Compound  Space group  Case  Functional  Result
orthorhombic RhCo2Cs2O4  Fmmm, no. 69  -  ML-r2SCAN shifted to the HSE06 gap  optical anisotropy Δn in the long-wavelength limit 0.7
Sr3Pr4O9  P-3m1  -  ML-r²SCAN  largest frequency gap in the phonon band structure 12 cm⁻¹
monoclinic TaAc2LiO6  P21/c, no. 14  -  ML-r2SCAN+SOC  r2SCAN+SOC band gap 4.6 eV
monoclinic La3Si2O8Cl  C2/c, no. 15  at a temperature of 300 K  ML-r²SCAN  frequency below which phonons contribute 50% of κ_L 55 cm⁻¹
orthorhombic NbGa3O8  Cmcm, no. 63  -  ML-r²SCAN  predicted direct band gap with SOC 2.0 eV
cubic AlPdNiTi  F-43m, no. 216  -  ML-r²SCAN  R at λ = 650 nm 44 %
Cs2ZnZrCl6  Fm-3m  -  ML-r2SCAN+rVV10 shifted to the HSE06 gap  threshold energy for direct absorption of 10 per micrometer 1.7 eV
trigonal Ba2NH  P-3m1, no. 164  -  ML-r²SCAN  r²SCAN energy gap without spin-orbit interaction 1.5 eV
tetragonal Sn3NiCo10Y  P4/mmm, no. 123  -  ML-r²SCAN  volume-normalized absorption cross section of a small nanosphere in water (700–1350 nm) 4.5 μm²/μm³
Ge (111) with a TlBiS2 (10-14) overlayer  -  -  ML-r2SCAN+rVV10 with HSE06 band edges  ΔE_c (TlBiS2 relative to Ge) -1.0 eV
orthorhombic IrFeLa2Ge4  Amm2, no. 38  -  ML-r²SCAN  modulus of hydrostatic compression 97 GPa
monoclinic MoYP4  Cm, no. 8  -  ML-r²SCAN  ρ_calc 4.8 g/cc